Machine-learning estimates, not calculations

* I4/mmm Gd2BiO2(101) on Cmcm TiSi2(021): ML-estimated r2SCAN+rVV10 work of separation (WoS) 1.5 J/m^2
* cubic ZrN(100)/cubic TmNiSb(110) stack: ML-estimated r2SCAN+rVV10 (remark: this method failed a lab check: work of separation) work of separation (WoS) 1.8 J/m^2
* hexagonal NdGa2(0001)/orthorhombic Cd2GeAs4(100) stack: ML-estimated r2SCAN+rVV10 (remark: this method failed a lab check: work of separation) work of separation (WoS) 2.1 J/m^2
* P-43m Cu3TaSe4(110) on I41/amd TiO2(112): ML-estimated r2SCAN+rVV10 work of separation (WoS) 0.4 J/m^2
* rhombohedral Mo3Te4(10-11)/cubic ZrRu(110) stack: ML-estimated r2SCAN+rVV10 work of separation (WoS) 2.2 J/m^2
* trigonal Ni2In3(0001)/rhombohedral NaLuS2(0001) stack: ML-estimated r2SCAN+rVV10 (remark: this method failed a lab check: work of separation) work of separation (WoS) 0.6 J/m^2
* cubic Co2FeSi(100)/trigonal La2O2Se(01-11) stack: ML-estimated r2SCAN+rVV10 (remark: this method failed a lab check: work of separation) work of separation (WoS) 1.8 J/m^2
* Cmc21 MoP2(010) on P63/mmc BaAgSb(10-12): ML-estimated r2SCAN+rVV10 (remark: this method failed a lab check: work of separation) work of separation (WoS) 1.2 J/m^2
* I4/mcm CuAl2(110) on P21/c HfO2(10-1): ML-estimated r2SCAN+rVV10 (remark: this method failed a lab check: work of separation) work of separation (WoS) 1.3 J/m^2
* R-3m CdCl2(0001) on I4/mmm Na4OI2(001): ML-estimated r2SCAN+rVV10 work of separation (WoS) 0.2 J/m^2
* Pb(001) on ZnF2(100) (rutile structure): ML-estimated r2SCAN+rVV10 (remark: this method has passed no lab check, and failed one on pairs that react) interfacial cleavage energy 0.4 J/m^2
* P4/nmm ZrSiSe(001) on Fm-3m ScB12(100): ML-estimated r2SCAN+rVV10 work of separation (WoS) 0.9 J/m^2
* P63/mmc NiAs(10-11) on I4/mmm Li2CN2(101): ML-estimated r2SCAN+rVV10 (remark: this method failed a lab check: work of separation) work of separation (WoS) 0.7 J/m^2
* orthorhombic LaRh(111)/cubic ThRh3(110) stack: ML-estimated r2SCAN+rVV10 work of separation (WoS) 3.3 J/m^2
* Cmcm Ta3N5(110) on Pcca BiGaO3(010): ML-estimated r2SCAN+rVV10 work of separation (WoS) 0.8 J/m^2
* Li(110) on SiO2(111) (α-cristobalite structure): ML-estimated r2SCAN+rVV10 (remark: this method failed a lab check: a work of adhesion's change between two substrates) interfacial cleavage energy 1.4 J/m^2